Estimated by a model fitted to DFT

Formula	Space group	System	Theory	Remark	Result
zinc-blende GaAs	-	nearest-neighbour configuration of substitutional Cd on the Ga site and substitutional Ta on the Ga site	ML-predicted HSE06	shallow levels aren't counted	transition level for +1/0 relative to the VBM 0.88 eV
bulk 2H-MoS2	-	Re(i) with charge +1	surrogate r2SCAN	-	long-range migration barrier 1.32 eV
β-Ga2O3	-	nearest-neighbor pair of magnesium replacing a gallium atom and substitutional calcium on the gallium sublattice	surrogate HSE06	-	binding energy associated with Ca_Ga(+1) + Mg_Ga(0) → Ca_Ga–Mg_Ga(+1) 0.72 eV
α-quartz SiO2	-	Ag_Si-Be_Si complex	surrogate HSE06	shallow levels aren't counted	E_C − ε(0/-1) 5.96 eV
wurtzite GaN	-	one C atom in an interstitial position and C occupying one Ga site on neighbouring sites	ML-predicted HSE06	-	complex binding energy with E_F at the conduction band's bottom 3.44 eV
monoclinic HfO2	P21/c	nearest-neighbour pair of a single N atom replacing O and one B atom in place of a host Hf atom	ML-estimated HSE06	-	fixed-charge binding energy for B_Hf(-1) + N_O(+3) → B_Hf–N_O(+2) 3.75 eV
zinc-blende GaP	-	complex of one Be atom in place of a host Ga atom and the S_P substitutional defect at nearest-neighbour separation	ML-estimated HSE06	-	binding energy, neutral complex from neutral partners 2.86 eV
CdTe	-	Ta(Cd) diffusing via V(Cd) in the -1 charge state, zinc-blende	ML-HSE06	-	activation energy for migration 1.52 eV
fluorite CaF2	-	N occupying one F site as a nearest neighbour of a single C atom replacing F	estimated HSE06	-	binding energy (positive if they attract) (C_F(+5) + N_F(-1) → C_F–N_F(+4)) 5.54 eV
silicon	-	As_Si bound to a nearest-neighbour Si vacancy [-2]	ML-estimated r2SCAN	-	migration energy 1.16 eV
3C-SiC	F-43m	C monovacancy next to Bi on the C sublattice	surrogate HSE06	shallow levels aren't counted	transition level below conduction band (+3/+2) 1.39 eV
diamond	-	interstitial F in the first coordination shell of one Sn atom in place of a host C atom	ML-estimated HSE06	-	binding energy (positive if they attract) (Sn_C(0) + F_i(-1) → Sn_C–F_i(-1)) 0.04 eV
cubic Y2O3	Ia-3	defect pair of a vacancy on the O sublattice and a vanadium interstitial defect	ML-predicted HSE	-	binding energy (positive if they attract) (v_O(+2) + vanadium_i(+3) → v_O–vanadium_i(+5)) -1.62 eV
bulk 2H-WS2	-	nearest-neighbour configuration of the Nb-on-W substitution and Mg occupying one W site	surrogate HSE06	-	binding energy (positive if they attract) (Fermi level at mid-gap) -0.43 eV
zinc-blende BAs	-	complex of As at a B site and a vacant As site	ML-predicted HSE06	-	charge-conserving binding energy for As_B(+1) + v_As(0) → As_B–v_As(+1) 3.11 eV
TiN	Fm-3m	vacancy-mediated Sr diffusion, rock-salt, on N's site, paired with a vacancy of N	estimated r2SCAN	-	kinetic barrier to long-range diffusion 3.33 eV